These calculated values have been blurred a little, so none is exact

At the approximate HSE06 level, diffusing F interstitials [+1] in Si (Fd-3m) (diamond-cubic) (remark: At the lowest form or the saddle a carrier is only weakly bound, and spreads over much of the supercell) shows a migration enthalpy (in all three dimensions) of 1.97 eV.

According to approximate HSE06, substitutional C on the N sublattice next to Mg at a Ga site in wurtzite GaN (P63mc) has an energy of the -1/-2 transition above the valence band top of 2.66 eV.

At the approximate HSE06 level, a Zn_In substitution next to a F interstitial in bixbyite In2O3 (remark: Zn_In–F_i can rearrange into a lower defect) shows a transition level above valence band (-1/-2) of 1.97 eV.

According to approximate HSE06, P at a site normally held by In and one Sn atom in place of a host In atom side by side in zinc-blende InP has a transition level above valence band (+3/+2) of 0.41 eV.

At the approximate r2SCAN level, N on C moving with a neighbouring V_C carrying total charge -1 in 4H-SiC shows a migration barrier (within the (0 0 1) plane) of 3.48 eV.

At the approximate HSE06 level, Sn at a Hf site beside Mg substituting for Hf in monoclinic HfO2 shows a binding energy (positive if they attract) (between neutral defects) of -0.23 eV.

According to approximate HSE06, one Li atom in place of a host Al atom in the first coordination shell of substitutional S on the N site in wurtzite AlN has a charge-neutral pair binding energy of 5.57 eV.

At the approximate r2SCAN level, He in interstitial configuration with charge 0 in BN (P63/mmc) (hexagonal) shows a migration barrier (within the (0 0 1) plane) of 0.45 eV.

At the approximate HSE06 level, substitutional P on the S site immediately neighbouring a vacancy left by a missing Mo atom in bulk 2H-MoS2 (remark: P_S–v_Mo(-1) can rearrange into a lower defect; P_S–v_Mo can rearrange into a lower defect) shows a -1/-2 level below the conduction band minimum of 0.57 eV.

According to approximate HSE06, Si on the N sublattice and one B atom in place of a host Si atom on neighbouring sites in β-Si3N4 (remark: B_Si–Si_N can rearrange into a lower defect) has a reaction energy gain for B_Si(0) + Si_N(+1) → B_Si–Si_N(+1) of 2.67 eV.

At the approximate HSE06 level, B on Si's site next to interstitial Cu in α-quartz SiO2 (P3221) shows a E(+1/0) − E_VBM of 2.4 eV.

According to approximate HSE06, a vacant Zn site immediately neighbouring the Ga_Zn substitutional defect in InGaZnO4 (P2/m) (an ordered alloy) has a binding energy (positive if they attract) (Ga_Zn(+1) + v_Zn(-2) → Ga_Zn–v_Zn(-1)) of 0.87 eV.

At the approximate HSE06 level, S on As's site next to a vacancy of In in In0.5Ga0.5As, with In and Ga in alternate (001) planes (the real alloy is mostly random) (remark: v_In can rearrange into a lower defect) shows a binding energy at E_F = the conduction band's bottom of 1.22 eV.

According to approximate HSE06, a complex of the Nb_Zr substitutional defect and substitutional Cl on the O site at nearest-neighbour separation in baddeleyite (ZrO2) (remark: the host may rearrange around Cl_O(+3)) has a binding energy (positive if they attract) (Cl_O(+3) + Nb_Zr(+1) → Cl_O–Nb_Zr(+4)) of -0.3 eV.

At the approximate HSE06 level, a F atom occupying an O site next to a V_Al vacancy in α-Al2O3 shows an energy of the -1/-2 transition above the valence band top of 1.85 eV.

At the approximate HSE06 level, the nearest-neighbour configuration of Li at a site normally held by Ga and Zr on the Ga sublattice in β-Ga2O3 shows a binding energy of the pair in charge state +1 of 0.47 eV.